Values estimated by a neural network.

With ML-DFT-r2SCAN, we obtain for BaCaP₄N₈ in #9 a bulk modulus of 120 GPa.
With ML-DFT-r2SCAN, we obtain for SmHfPt₂I₇F₄ in #15 a bulk modulus of 13.8 GPa.
With ML-DFT-r2SCAN, we obtain for BaSrMg₄N₄ in #164 a bulk modulus of 100 GPa.
Calculations on YKPd₆ in #57 with ML-DFT-r2SCAN yield a bulk modulus of 96 GPa.
With ML-r2SCAN+rVV10, we obtain for La3TiAlZnS8 in P-1 a bulk modulus of 67 GPa.
With ML-DFT-r2SCAN, we obtain for Lu4HfGe3O14 in R-3m a bulk modulus of 216 GPa.
Calculations on Mo₁₄Cd₃C₁₃ in #164 with ML-DFT-r2SCAN yield a bulk modulus of 256 GPa.
Calculations on DyIn2BiS6 in Pm-3n with ML-DFT-r2SCAN yield a bulk modulus of 63 GPa.
With ML-DFT-r2SCAN, we obtain for SrZn₂ in #191 a bulk modulus of 38.8 GPa.
With ML-DFT-r2SCAN, we obtain for KAgCrO4 in P21/m a bulk modulus of 32.6 GPa.
With ML-DFT-r2SCAN, we obtain for Zr₃C₂S in #194 a bulk modulus of 190 GPa.
With ML-DFT-r2SCAN, we obtain for Rb₂CdThO₄ in #10 a bulk modulus of 76 GPa.